Estimated by a model fitted to DFT

[ML-predicted HSE06] fluorite CeO2, 1NN complex of an interstitial H atom with In at a site normally held by Ce (remark: shallow levels aren't counted): transition level above valence band (0/-1) = 3.45 eV
[surrogate HSE06] HfZrO4 (Pc), interstitial Cr next to interstitial H, an ordered alloy (remark: shallow levels aren't counted): E(-1/-2) − E_VBM = 5.05 eV